Learned estimates of DFT results for known or invented materials.

Y9Al2Ge4Pt2Rh [I4mm] was studied in ML-DFT-r2SCAN, where its plasma energy equals 2.08 eV.